W4AlC3 in P63/mmc, neutral W vacancy, W-rich; ML-r2SCAN meta-GGA; formation energy: 0.91 eV
RuAu2GeTe4 in P4mm; ML-HSE06 hybrid DFT; estimated E_gap: 0.00 eV
AgMg (110) on a rutile-structured MgF2 (101) substrate; ML-r2SCAN+rVV10 with HSE06 band edges; electron Schottky barrier: 2.31 eV
La3AlO6 in Cmc21; ML-r2SCAN meta-GGA; formation energy from the elements: -3.63 eV atom⁻¹
amorphous tantalum germanium oxynitride (Ta0.79Ge0.21O0.474N1.281); ML-r2SCAN meta-GGA (remark: a learned potential made the glass); ε_s: 23.1
Hf2Co2InSb in P-4m2; ML-r2SCAN, quasi-harmonic to first order; r²SCAN orientation-averaged coefficient of linear thermal expansion at 300 K: 8.0 10⁻⁶/K
Ti4V6CuO24 in P21; ML-HSE06 hybrid DFT; high-frequency dielectric constant: 4.34
Sc5Ge2Se2 in Cmce, (010) surface; ML-r2SCAN meta-GGA; γ_surf: 0.69 J/m²
NbGa3 on CdTe (110); ML-r2SCAN with HSE06 band edges (remark: this method failed a lab check); electron Schottky barrier: 0.21 eV
La2Pd2AsTiO2 in P4mm; ML-r2SCAN meta-GGA; incompressibility: 109 GPa
Ag2Ga3Pd4 in R-3m; ML-r2SCAN meta-GGA; formation energy from the elements: -0.40 eV atom⁻¹
HfZrTa2B4 in Fmmm; ML-r2SCAN meta-GGA; incompressibility: 241 GPa
LaScZn2AgPd2 in P2; ML-r2SCAN meta-GGA; incompressibility: 93 GPa
lanthanum metal (La) in Fm-3m, isolated Fe solute atom; ML-r2SCAN meta-GGA; heat of solution with respect to the pure elemental solute: 1.13 eV
CuAu (101) on a B-terminated aluminium diboride-structured AlB2 (0001) substrate; ML-r2SCAN+rVV10 (remark: this method failed a lab check); work of interfacial separation per unit area: 2.64 J/m²
Rh (111) on an anti-rutile-structured Ti2N (111) substrate; ML-r2SCAN+rVV10 (remark: this method failed a lab check); work of interfacial separation per unit area: 4.36 J/m²
Sc8V2Au in Fmm2; ML-r2SCAN meta-GGA; estimated E_gap: 0.00 eV
Pt2Te3 on SiGe (110); ML-r2SCAN meta-GGA; specific interfacial energy: 0.31 J/m²
cubic NbRuSb (110)/orthorhombic perovskite YScO3 (100) stack; ML-r2SCAN+rVV10 with HSE06 band edges; barrier height for holes going from NbRuSb to YScO3: 3.45 eV
Ca3O2I2 in C2/m; ML-HSE06 hybrid DFT; estimated E_gap: 4.42 eV
Ba3Co in Cmcm; ML-r2SCAN meta-GGA; plasma frequency ω_p: 1.56 eV
(110) Al8BiAs7 surface in F-43m; ML-r2SCAN meta-GGA; VBM depth below vacuum: 5.35 eV
fcc Cu (111) on top of tetragonal ZnSnAs2 (110); ML-r2SCAN+rVV10 (remark: this method failed a lab check); interface separation energy: 1.76 J/m²
Fr3Si46H7RuPb2 in Cm; ML-r2SCAN meta-GGA; formation energy from the elements: 0.02 eV atom⁻¹
Cs2AgBiF6 in Fm-3m; ML-r2SCAN meta-GGA; estimated E_gap: 3.27 eV
(110) HfScRu2 surface in Fm-3m; ML-r2SCAN meta-GGA; work function φ: 4.23 eV
SmF3 in P21/c; an ML model of an optimally tuned hybrid (remark: 4f levels left out); estimated E_gap: 11.26 eV
orthorhombic Cd2GeAs4 (100) on top of hexagonal InN (0001)A; ML-r2SCAN+rVV10 (remark: this method failed a lab check); interface separation energy: 1.75 J/m²
amorphous B0.73La0.21Hf0.06O1.53; ML-r2SCAN with HSE06's shift (remark: a learned potential made the glass; this method failed a lab check); estimated Tauc gap: 6.58 eV
InAlN (6.25% In)/In0.0625Al0.3125Ga0.625N interface (substrate: GaN(0001)); ML-HSE06 with spin–orbit coupling (remark: this method failed a lab check); barrier height for holes going from In0.0625Al0.9375N to In0.0625Al0.3125Ga0.625N: -0.39 eV
Mg5Se4S in I-4, (120) surface; ML-r2SCAN meta-GGA; VBM depth below vacuum: 6.44 eV
CdGaSbSe in R3m, Si on Ga's site; ML-r2SCAN+rVV10 with HSE06 band edges (remark: further charges may be stable); trap level E_t − E_v (1+/0): 0.98 eV